Properties predicted by machine learning for possibly hypothetical materials (not calculations).

According to an ML model of a dielectric-dependent hybrid+SOC, a KxNa1−xTaO3 (x = 0.5)/LaAlxSc1−xO3 (x = 0.5) heterostructure grown on NdScO3(001) (remark: this method failed a lab check) has a ΔEv (K0.5Na0.5TaO3 relative to LaAl0.5Sc0.5O3) of 0.00 eV.

According to ML-r²SCAN+rVV10, amorphous ZnO-WO3-Ga2O3-TeO2 (22.8 mol% WO3, 4.1 mol% TeO2 and 3.6 mol% Ga2O3, balance ZnO) (remark: a learned potential made the glass) has a ΔEf of -1.84 eV per atom.

According to ML-r2SCAN, La3SiAg5S9 [P63] has a rigidity modulus of 25.0 GPa.

At the ML-r2SCAN level, the (010) surface of Cs2BeF4 [Pnma] (from the bulk band edges) shows a VBM depth below vacuum of 7.87 eV.

At the ML-r²SCAN+rVV10 with HSE06 band edges level, trigonal La2O3 (0001)/chalcopyrite CuAlTe2 (001) shows a ΔEv (La2O3 relative to CuAlTe2) of -0.74 eV.

According to ML-r²SCAN+rVV10, bilayer LuTe3 (remark: this method failed a lab check) has a work of adhesion of 0.391 J/m^2.

At the ML model of an optimally tuned hybrid with spin-orbit coupling level, pyroxene-type BiGaO3 shows a predicted band gap Eg of 3.36 eV.

According to ML-r2SCAN, a (010)-oriented surface of HfTi4Ru [C2/m] has a work function of 4.18 eV.

At the ML-r2SCAN level, a (11-1)-oriented surface of AuMo7 [C2/m] shows a specific surface energy of 2.80 J/m^2.

At the ML-r2SCAN level, FrRbUO4 [I4mm] shows a mh of 2.60 mₑ.

According to ML-DD-RSH-CAM, a Zr substitutional on Y (Zr_Y) in YVO4 [Cmcm] (remark: further charges may be stable) has a trap level Et − Ev (0/-1) of 5.76 eV.

At the ML-r²SCAN+rVV10 with HSE06 band edges level, cubic SrTe (100)/cubic ZrO2 (111) shows a ΔEv (SrTe relative to ZrO2) of 3.08 eV.

According to ML-r2SCAN, a (112)-oriented surface of ThOs2AlC [Cmcm] has a work function of 3.97 eV.

According to ML-r2SCAN, MgMoRh2 [P4/mmm] has a bulk modulus B of 183 GPa.

According to ML-r²SCAN+rVV10 with HSE06 band edges, I4/mmm WSi2(001) on F-43m ZnTe(110) (remark: this method failed a lab check) has a Schottky barrier height for electrons of 1.12 eV.

At the ML-HSE06 level, amorphous GaO1.15N0.24 (remark: a learned potential made the glass) shows a predicted band gap including tail states of 3.39 eV.

At the ML-r2SCAN level, Sc3Y2Ir2 [C2/m] shows a plasma frequency ωp of 2.34 eV.

At the ML-r²SCAN+D3 level, amorphous Se59Ge18Si16Ga7 (remark: a learned potential made the glass) shows a predicted electronic gap not counting tail states of 1.94 eV.

According to ML-r2SCAN, a (110)-oriented surface of Rh3AsS4 [I4/m] has a specific surface energy of 0.76 J/m^2.

At the ML-HSE06+SOC level, a GaAs1−xSbx (x = 0.25)/GaAs1−xSbx (x = 0.9375) heterostructure grown on Ge(110) (remark: this method failed a lab check) shows a ΔEv (GaAs0.75Sb0.25 relative to GaAs0.0625Sb0.9375) of -0.71 eV.

At the ML-r2SCAN level, the (130) surface of Hf3BeSb [Cmcm] shows a r²SCAN adsorption energy of H of -1.35 eV.

According to ML-r²SCAN+rVV10, the tetragonal NbPd3 (112)/tetragonal BaTiO3 (100) interface (remark: this method failed a lab check) has an interfacial work of separation of 2.20 J/m^2.

At the ML-r²SCAN+rVV10 level, Pt (111)/ζ-Fe2N-structured Mo2C (111) (remark: this method failed a lab check) shows an interfacial work of separation of 4.08 J/m^2.

According to ML-r2SCAN, AgOS [Cmce] has a bulk modulus B of 62 GPa.

According to ML-r2SCAN, Zn2LaF7 [C2/c] has an enthalpy of formation of -3.26 eV per atom.

At the ML-HSE06 level, Mn on Ba's site in Ba2ZnN2 [I4/mmm] (remark: further charges may be stable) shows a trap level Et − Ev (+1/0) of 0.62 eV.

According to ML-r2SCAN, Ba2HgTeO6 [R-3] has a static relative permittivity of 20.6.

According to ML-r²SCAN+rVV10 with HSE06 band edges, 1L SnS/AuIn2 (111) (remark: this method failed a lab check) has a Schottky barrier height for electrons of 0.83 eV.

According to ML-r2SCAN, a ZrPd3 contact on Si (110) has an energy per unit interface area of 0.69 J/m^2.

According to ML-r²SCAN with HSE06 band edges, a vacancy on the Se sublattice (VSe) in SrTb2Se4 [Cc] (Δμ at the growth limit of lowest defect ΔHf) (remark: further charges may be stable) has a formation energy (EF = Eg/2) of 0.24 eV.

At the ML-r²SCAN+rVV10 level, Na(H3PO4)(HSO4) [P21] shows a bulk modulus B of 28.5 GPa.

At the ML-r²SCAN+rVV10 level, amorphous Al0.67Zr0.2Ta0.13O0.88N0.56 (remark: a learned potential made the glass) shows an E-modulus of 164 GPa.